Estimates, from a fitted model

Each compound, then its ML-estimated band gap [eV]
AlNaO4Zn2: 4.3
rhombohedral Al4As4CdSe (space group R3m): 2.2
NO8Sb2Sm: 3.3
Cu1.8Ag0.2MnGeS4: 2.2
K0.75Cs0.25DyZnS3: 3.2
CsBa2Ta3O10: 3.6
AgSe3Tl4: 0.54
Rb2Zn3Te4: 2.6
Cu1.92Li0.08O: 2.4
Cu2SSe3SnSr: 1.7
Li2H4PbO4: 4.3
Er0.9InGa0.1GeS4: 2.0
Cd4Si3: 0.63
In0.6Ga0.4CuS2: 1.8
TlCuSnSe3: 0.9
DyMn0.94Fe0.06AsO: 0.8
Mg1.03Ni0.04Ga1.94O4: 5.0
HfSiTe4: 0.79
Ga3Te2Se0.9S0.1: 1.6
SrHgGeS4: 3.0
Cl6FeK2Li: 2.2
Cr0.09Fe1.91O3: 2.1
Hg3I4Li6PS5: 2.5
H2OPd: 2.4
BaO6RuTe: 1.2
B4FeS9Sn: 1.8
Na0.5K0.5AsSe2: 1.9
B0.74Ga0.26As: 1.8
Bi3Ga2IS7: 1.6
Cd0.3Ga0.8Sb0.7Te0.2: 0.72
BiHoSe3: 0.57
cubic Rb0.5Cs1.5HfCl6 (space group Fm-3m): 5.4